Machine-learning estimates, not calculations

According to estimated r2SCAN+rVV10, a cubic InAs(111)A/rhombohedral KSmS2(0001) junction has a work of interfacial separation of 0.25 J m⁻².
At the estimated r2SCAN+rVV10 level, P6422 TaSi2(10-10) on Fm-3m Rb2O(110) (remark: this method failed a lab check: work of separation) shows a work of interfacial separation of 2.54 J m⁻².
At the estimated r2SCAN+rVV10 level, a 3C-Ag(111)/tetragonal CaHCl(001) junction (remark: this method failed a lab check: work of separation) shows a work of interfacial separation of 0.37 J m⁻².
At the estimated r2SCAN+rVV10 level, I-42d MgGeAs2(100) on Fd-3m Ge(100) shows a work of interfacial separation of 1.15 J m⁻².
At the estimated r2SCAN+rVV10 level, a B2 NdHg(110)/body-centered cubic W(110) junction shows a work of interfacial separation of 2.99 J m⁻².
According to estimated r2SCAN+rVV10, the Ca(001)/Al-terminated LiAlO2(101) interface (remark: this method failed a lab check: a work of adhesion's change between two substrates) has a work of separation (WoS) of 1.92 J m⁻².
According to estimated r2SCAN+rVV10, a cubic TmAu(111)/tetragonal Sr4P2O(110) junction (remark: this method failed a lab check: work of separation) has a work of interfacial separation of 1.4 J m⁻².
At the estimated r2SCAN+rVV10 level, an orthorhombic BaCu2S2(001)/rhombohedral TlSbTe2(0001) junction shows a work of interfacial separation of 0.63 J m⁻².